Estimates from a network trained on simulations for materials that may not exist.

When the (041) face of U2Cr5In (space group #55) is calculated with ML-r2SCAN, the adsorption energy of H2O by r2SCAN is -0.78 eV.

We ran ML-RPBE on the (11-20) face of Fe5Ni2 (space group #166) and found that its adsorption energy of N by RPBE is -0.72 eV.

When the (201) surface of UCuIr2 (space group P4/mmm) is calculated with ML-RPBE, the adsorption energy of H by RPBE is -0.48 eV.

We ran an ML model of the study of adsorption in HSE06+D4 (starting from r2SCAN's structures) on the (110) surface of ZnGa8Au7 (space group P-1) and found that its adsorption energy of H by HSE06+D4 is -0.04 eV.